Values estimated by a neural network for real and hypothetical materials (not simulated directly).

CoSi(100)/Cd2GeAs4(001) stack; ML-r2SCAN+rVV10 with HSE06 band edges (remark: this method failed a lab check); electron barrier: 0.63 eV
ScPd3(100)/CdCN2(01-12) stack; ML-r2SCAN+rVV10 with HSE06 band edges (remark: this method failed a lab check); electron barrier: 1.74 eV
Cr(110)/Si2CN4(100) stack; ML-r2SCAN+rVV10 with HSE06 band edges (remark: this method failed a lab check); electron barrier: 2.80 eV
WN(10-10)/Si3Ge(210) [diamond structure (310)] stack; ML-r2SCAN+rVV10 with HSE06 band edges (remark: this method failed a lab check); electron barrier: 0.40 eV